compound	space group	case	functional	remark	result
Zn2TiHf3(PO4)6	I212121	-	ML-r2SCAN+U	-	estimated bandgap 1.64 eV
ZrTi₈O₆	No. 10	(21-1) facet	ML-DFT-r2SCAN	-	surface energy γ 1.61 J/m²
amorphous S-Ge-Te (22 at.% Ge and 19 at.% Te, balance S)	-	-	ML-r2SCAN+rVV10	a learned potential made the glass	mass density (ρ) 3.31 g/cm3
rhodium vanadate	No. 12	(010) facet, from the bulk band edges	ML-DFT-HSE06	-	ionization potential (IP) 6.94 eV
amorphous Se-As-Si (27 at.% As and 11 at.% Si, balance Se)	-	-	an ML model of a learned potential	-	mass density (ρ) 3.84 g/cm3
tantalum in nickel at 550 K	-	-	ML-DFT-r2SCAN	-	grain boundary segregation free energy -0.51 eV
SrBiGaO₄	No. 11	-	ML-r2SCAN+U	-	hole effective mass 3.8 m_e
Ga₂(PtO₃)₃	No. 2	-	ML-DFT-r2SCAN	-	hole effective mass 3.06 m_e
Cs₃K₃Cu₆Sb₄	No. 166	T = 300 K	ML-DFT-r2SCAN	-	isotope-pure lattice thermal conductivity (LTC) 0.45 W/mK
1L-WSSe (S side down) contacted by Y(0001)	-	-	ML-r2SCAN+rVV10	-	unrelaxed work of separation W_sep 2.24 J/m²
CaCuSe₄O₁₀	No. 2	-	ML-r2SCAN+U	-	CBM effective mass 26.7 m_e
Ga4InSb5	R3m	at 300 K	ML-r2SCAN+rVV10	-	isotope-pure lattice thermal conductivity (LTC) 16.3 W/mK
Rb₂Na₄Be₂O₅	No. 136	T = 300 K	ML-DFT-r2SCAN	-	isotope-pure lattice thermal conductivity (LTC) 2.59 W/mK
Hf₅Si₃/CdTe(110) interface	-	-	ML-DFT-r2SCAN	-	specific interfacial energy 0.77 J/m²
YPd₂Ge₂	No. 167	-	ML-DFT-r2SCAN	-	modulus of rigidity 32.2 GPa
amorphous Se-Ga-Sb-Ge (29 at.% Ga, 14 at.% Sb and 14 at.% Ge, balance Se)	-	-	ML-r2SCAN+D3	a learned potential made the glass	ΔE_f -0.34 eV/atom